Estimates from a network trained on simulations (not simulated directly).

[ML-r2SCAN+U] Be3Zn9I16Br8 (space group P-1): Debye temperature from the mean lattice vibrational frequency = 252 K